Estimates for ideal, clean interfaces

Formula & Theory & Remark & W$_{sep}$ [J/m^2] \\
\hline
P-6m2 LiPd(0001) on P-3m1 Ge2As2Te5(0001) & estimated r2SCAN+rVV10 & this method failed a lab check: work of separation & 2.2 \\
Ti$_{3}$Al(0001) [P6$_{3}$/mmc] deposited on Pd$_{2}$Si(0001) [P$\bar{6}$2m] & estimated r2SCAN+rVV10 & - & 3.8 \\
IrGe(011) [Pnma] deposited on TaO$_{2}$(101) [P4$_{2}$/mnm] & estimated r2SCAN+rVV10 & - & 2 \\
Fm-3m Ni(100) on Pm-3m ScRh3(110) & estimated r2SCAN+rVV10 & - & 3.9 \\
Nb$_{3}$Sn(100) [Pm$\bar{3}$n] deposited on TiAl$_{3}$(112) [I4/mmm] & estimated r2SCAN+rVV10 & - & 3.4 \\
NiAl(110) in contact with Ti-terminated Ti$_{3}$SiC$_{2}$(0001) & estimated r2SCAN+rVV10 & this method has passed no lab check, and failed one on pairs that react & 4.1 \\
Na$_{2}$S$_{5}$(001) [Pnma] deposited on NaLuS$_{2}$(10$\bar{1}$4) [R$\bar{3}$m] & estimated r2SCAN+rVV10 & - & 0.4 \\
Sc$_{2}$C(01$\bar{1}$1) [P$\bar{3}$m1] deposited on PbSe(110) [Fm$\bar{3}$m] & estimated r2SCAN+rVV10 & this method failed a lab check: work of separation & 1.8 \\